Surrogate-model predictions

formula, space group, system, method, remark, result
sapphire (aluminum oxide), -, yttrium-carbon pair (Y_Al–Cᵢ), ML-HSE06 hybrid DFT, -, "association energy (> 0 is attractive) for n-type limit, EF = Ec 0.72 eV"
monoclinic HfO2, P21/c, As on O's site next to In on Hf's site, ML-predicted HSE06 hybrid DFT, -, "association energy (> 0 is attractive) for n-type limit, EF = Ec 0.17 eV"
zinc-blende InP, F-43m, C on In's site next to Se on P's site, ML-predicted HSE06 hybrid DFT, -, association energy (> 0 is attractive) for C_In (q = +1) + Se_P (q = +1) -> (C_In-Se_P) (q = +2) -0.17 eV
HZO (HfZrO₄), No. 7, "sodium-hydrogen pair (Na_Zr–Hᵢ), ordered arrangement of the alloy atoms", ML-HSE06 hybrid DFT, shallow levels aren't counted, (+1/0) charge transition level above the VBM 0.72 eV
4H-silicon carbide, -, chlorine-sulfur pair (Cl_Si–S_Si), ML-predicted HSE06 hybrid DFT, -, association energy (> 0 is attractive) for Cl_Si (q = -1) + S_Si (q = 0) -> (Cl_Si-S_Si) (q = -1) 1.52 eV
GaN, P63mc, "I migration by the interstitial mechanism, wurtzite, charge +3", ML-estimated r2SCAN meta-GGA, -, migration barrier 1.34 eV
rock-salt magnesia, -, arsenic-chlorine pair (As_O–Cl_O), ML-predicted HSE06 hybrid DFT, -, association energy (> 0 is attractive) for neutral pair from neutral constituents 4.06 eV
tetragonal zirconium dioxide, -, "vacancy-mediated aluminum diffusion on the zirconium sublattice, net charge -5", estimated HSE06 hybrid DFT, -, migration barrier 2.61 eV
B4 zinc(II) oxide, -, aluminum-hafnium pair (Al_Zn–Hf_Zn), ML-predicted HSE06 hybrid DFT, -, "association energy (> 0 is attractive) for p-type limit, EF = Ev -0.87 eV"
wurtzite AlN, P63mc, C on N's site next to Mn on Al's site, estimated HSE06 hybrid DFT, -, association energy (> 0 is attractive) for C_N (q = -1) + Mn_Al (q = 0) -> (C_N-Mn_Al) (q = -1) 0.71 eV
Cu2O, Pn-3m, Si on Cu's site next to Ti on Cu's site, surrogate HSE06 hybrid DFT, shallow levels aren't counted, (+2/+1) charge transition level below the CBM 1.09 eV
hafnon (hafnium orthosilicate), -, copper-yttrium pair (Cu_Hf–Y_Hf), ML-estimated HSE06 hybrid DFT, shallow levels aren't counted, (−3/−4) charge transition level above the VBM 3.78 eV
diamond cubic silicon, -, vacancy-chromium pair (Vac_Si–Crᵢ), surrogate HSE06 hybrid DFT, -, "association energy (> 0 is attractive) for n-type limit, EF = Ec 2.68 eV"
2H-tungsten diselenide, -, barium-scandium pair (Ba_W–Sc_W), ML-estimated HSE06 hybrid DFT, shallow levels aren't counted, (+1/0) charge transition level above the VBM 0.21 eV
α-germanium, -, phosphorus-potassium pair (P_Ge–Kᵢ), ML-predicted HSE06 hybrid DFT, -, association energy (> 0 is attractive) for neutral pair from neutral constituents 0.13 eV
rutile SnO2, P42/mnm, Sc on Sn's site next to a vacancy of O, ML-predicted HSE06 hybrid DFT, -, association energy (> 0 is attractive) for neutral pair from neutral constituents 2.49 eV